Approximate values: calculated results with some random noise added.

Based on approximate r²SCAN, the upper-bound estimate of the three-dimensional migration energy barrier for Sn<sub>i</sub> migration in ordered crystalline InGaZnO<sub>4</sub> (q = +2) (remark: r2SCAN's barrier changed by -0.48 eV from the smaller supercell to the larger, so it may not be converged in the cell's size; In r2SCAN a form with the displaced host atom further from the guest, or the host further rearranged, lies up to 0.3 eV below the lowest compact form) is estimated at about 1.93 eV.
Using approximate r²SCAN, we find that the charge-state transition level (−1/0) referenced to the VBM for Ti<sub>Si</sub>–V<sub>Si</sub> in β-Si<sub>3</sub>N<sub>4</sub> (P6<sub>3</sub>/m, hexagonal) (remark: Ti_Si–v_Si(0) can rearrange into a lower defect; the host may rearrange around Ti_Si–v_Si(0); the host may rearrange around Ti_Si–v_Si(-1); Ti_Si–v_Si can rearrange into a lower defect) is 0.42 eV.
Within approximate r²SCAN, the association energy (positive = bound) for Pt<sub>Si</sub> (q = +1) + C<sub>i</sub> (q = 0) ⇌ (Pt<sub>Si</sub>–C<sub>i</sub>) (q = +1) for Pt<sub>Si</sub>–C<sub>i</sub> in diamond cubic Si (remark: Pt_Si–C_i can rearrange into a lower defect) comes to about 0.80 eV.
In this work, the 3D migration barrier for Ag<sub>i</sub> migration in monoclinic ZrO<sub>2</sub> (q = +1) at the approximate HSE06 level is 2.24 eV.
Within the approximate HSE06 approximation, the association energy (positive = bound) for neutral pair from neutral constituents for Cl<sub>O</sub>–Nb<sub>Zr</sub> in monoclinic ZrO<sub>2</sub> (P2<sub>1</sub>/c, monoclinic) takes the value about 1.4 eV.
According to approximate r²SCAN, the association energy (positive = bound) for O<sub>i</sub> (q = 0) + O<sub>i</sub> (q = +2) ⇌ (O<sub>i</sub>–O<sub>i</sub>) (q = +2) for interstitial O next to interstitial O in HfZrO4 (Pc, an ordered alloy) (remark: the host may rearrange around O_i(+2)) equals 0.70 eV.
For the work of interfacial separation of F-43m AlSb (110) covered by P2<sub>1</sub>/m ZrSe<sub>3</sub> (001), approximate r²SCAN+rVV10 yields about 0.4 J/m².
The approximate r²SCAN+rVV10 with HSE06 band edges valence band offset of the bottom layer with respect to the top layer for SnSe<sub>2</sub>/BiTeCl bilayer (remark: this method failed a lab check: barrier for holes) is -0.78 eV.
When V<sub>In</sub> in zinc-blende InP (F-43m, cubic) (remark: v_In can rearrange into a lower defect) is treated with approximate r²SCAN, the charge-state transition level (−3/−2) referenced to the VBM is 0.07 eV.
Property: metastable charge-state transition level (−1/0) referenced to the VBM; system: Al<sub>Mg</sub>–B<sub>Mg</sub> in periclase (MgO) (remark: Al_Mg–B_Mg(-1) has rearranged away from the named sites; Al_Mg–B_Mg can rearrange into a lower defect); approximate HSE06 value: about 6.09 eV.
As for Ga<sub>Sn</sub>–H<sub>i</sub> in cassiterite (SnO<sub>2</sub>), the charge-state transition level (0/+1) referenced to the VBM with approximate HSE06 comes out at -0.4 eV.
What does approximate r²SCAN give for the peak energy of the highest guest-atom jump of Se-vacancy-assisted migration of Se-site Cl in bulk 2H-WSe<sub>2</sub> (q = +1)? about 2.23 eV.
For Pnnm NiSb2(010) on I41/amd SrCu2O2(100) (remark: this method failed a lab check: a barrier's change between two metals on one substrate), the E<sub>F</sub> − E<sub>v</sub> at the interface at the approximate r²SCAN+rVV10 with HSE06 band edges level of theory is 1.41 eV.
The table lists the approximate HSE06+SOC conduction band offset of the second layer with respect to the first layer for a GaAs/Si<sub>1−x</sub>Ge<sub>x</sub> (x = 0.875) heterostructure grown on GaAs(110) (remark: this method failed a lab check: barrier for electrons) as 0.10 eV.
Approximate r²SCAN puts the ideal work of separation with unrelaxed surfaces for the interface between largely disordered BeRe and a-Al<sub>2</sub>O<sub>3</sub>, with 4.5 O/nm² at the interface (remark: a learned potential made the glass) at 2.87 J/m².
